Machine-learning estimates, not calculations

compound & symmetry & case & functional & remark & result \\
\hline
h-BN & - & O at a site normally held by N as a nearest neighbour of Li at an interstitial site & estimated HSE06 & - & defect-pair binding energy for O_N(+1) + Li_i(+1) → O_N–Li_i(+2) -2.05 eV \\
β-Si3N4 & P63/m & nearest-neighbor pair of a Be atom occupying a Si site and B substituting for Si & estimated HSE06 & - & binding energy at E_F = mid-gap -1.24 eV \\
bulk 2H-WS2 & - & complex of Sn in place of one W atom and a Cu_i interstitial & ML-HSE06 & - & binding energy (positive if they attract) (Sn_W(-2) + Cu_i(+1) → Sn_W–Cu_i(-1)) 1.15 eV \\
monoclinic HfO2 & P21/c & Co at an interstitial site and a single P atom replacing Hf on neighbouring sites & ML-estimated HSE06 & - & binding energy (positive if they attract) (P_Hf(+1) + Co_i(+2) → P_Hf–Co_i(+3)) 0.38 eV \\
bulk 2H-WSe2 & - & complex of germanium on the tungsten site and a scandium atom occupying a tungsten site & ML-HSE06 & - & complex binding energy, Ge_W(-1) + Sc_W(-1) → Ge_W–Sc_W(-2) -0.1 eV \\
zinc-blende GaP & - & nearest-neighbour configuration of the Be_Ga substitutional defect and a single Be atom replacing Ga & estimated HSE06 & - & binding energy when E_F lies at the valence band's top -0.4 eV \\
wurtzite BeO & P63mc & pair made of Si at the Be position and the vanadium interstitial & ML-HSE06 & shallow levels aren't counted & transition level (3+/1+) above Ev 4.97 eV \\
cubic Sc2O3 & Ia-3 & S at an O site paired with Si replacing a Sc atom & ML-HSE06 & shallow levels aren't counted & energy of the +3/+1 transition above the valence band top 1.79 eV \\
CuAu-type InGaAs2 & - & first-neighbour pair formed by a single F atom replacing As and one B atom in place of a host In atom, an ordered alloy & estimated HSE06 & shallow levels aren't counted & ε(+2/0) − E_V 0.5 eV \\
alpha-Al2O3 & - & substitutional niobium impurity at the aluminum site complexed with an interstitial vanadium atom & estimated DFT-HSE06 & shallow levels aren't counted & transition level above valence band (+4/+3) 2.85 eV \\
zinc-blende InP & - & Se-on-P substitution directly beside As occupying one In site & estimated HSE06 & - & pair binding energy (As_In(0) + Se_P(+1) → As_In–Se_P(+1)) 0.59 eV \\
α-quartz SiO2 & P3221 & complex of Ga occupying one Si site and Zn substituting for Si at nearest-neighbour separation & ML-predicted HSE06 & shallow levels aren't counted & transition level above valence band (-1/-2) 2.88 eV \\